Surrogate-model predictions

Q: What does ML-estimated r²SCAN+rVV10 give for tungsten disilicide (101) on top of hafnium disilicide (001)?
A: The work of separation is 2.87 J/m².